Estimates for ideal, clean interfaces

## Cu3Au(111) on an IrGe4(0001) substrate
ML-r²SCAN+rVV10 results
work of separation: 2.36 J/m²

## Rh(111) on a SrTiO3(100) substrate
ML-r²SCAN+rVV10 results
remark: this method failed a lab check: work of separation
work of separation: 1.72 J/m²

## LaCd(110) on a CuInS2(110) substrate
ML-r²SCAN+rVV10 results
remark: this method failed a lab check: work of separation
work of separation: 1.98 J/m²

## Nb2Se(001) on a CaF2(111) substrate
ML-r²SCAN+rVV10 results
remark: this method failed a lab check: work of separation
work of separation: 0.57 J/m²

## R-3 Mo3Te4(10-11) on Pcca BiGaO3(100)
ML-r²SCAN+rVV10 results
remark: this method failed a lab check: work of separation
work of separation: 0.51 J/m²

## Fd-3m LiZn(111) on R-3m RbNdSe2(0001)
ML-r²SCAN+rVV10 results
remark: this method failed a lab check: work of separation
work of separation: 0.49 J/m²

## Y2BiO2(103) on a Nb2C(201) substrate
ML-r²SCAN+rVV10 results
work of separation: 2.16 J/m²

## YScO3(100) on a LaTaO4(001) substrate
ML-r²SCAN+rVV10 results
work of separation: 1.63 J/m²

## HoHg(110) on a BaO2(001) substrate
ML-r²SCAN+rVV10 results
remark: this method failed a lab check: work of separation
work of separation: 3.52 J/m²

## Fm-3m NbN(100) on Fm-3m PtSn2(111)
ML-r²SCAN+rVV10 results
work of separation: 1.22 J/m²

## SrZn2P2(0001) on a Th3N4(0001) substrate
ML-r²SCAN+rVV10 results
work of separation: 1.88 J/m²

## PrPt2(100) on an IrGe(011) substrate
ML-r²SCAN+rVV10 results
work of separation: 3.17 J/m²

## P4/mmm CuAu(101) on Pnma ThS2(100)
ML-r²SCAN+rVV10 results
remark: this method failed a lab check: work of separation
work of separation: 0.92 J/m²

## Be(0001) on top of BeAl2O4(101)
ML-r²SCAN+rVV10 results
remark: this method failed a lab check: a work of adhesion's change between two substrates
work of separation: 1.16 J/m²

## Bi4Se3(0001) on a Mg2PN3(100) substrate
ML-r²SCAN+rVV10 results
remark: this method failed a lab check: work of separation
work of separation: 0.52 J/m²

## Bi4Si3O12(110) on a ferroelectric orthorhombic HfO2(110) substrate
ML-r²SCAN+rVV10 results
work of separation: 1.75 J/m²